Output of a DFT surrogate (not simulated directly)

Calculations on Ca3Ti4AlSb18Rh12 in I-42m with ML-DFT (r2SCAN) yield a ρ0λ along the best axis of 27.4 ×10⁻¹⁶ Ω m². Calculations on Y2InAl in Amm2 with ML-DFT (r2SCAN) yield an interband part of Im ε(ω) at a photon energy of 3 eV of 8.9. Calculations on Ir2ScSiB in P-4 with ML-DFT (r2SCAN) yield a fraction of incident sunlight absorbed by an opaque specimen of 50.4 %. Calculations on Zn2Ir2Pr3 in Cmcm with ML-DFT (r2SCAN) yield a worst-axis ρ0λ of 30.8 ×10⁻¹⁶ Ω m².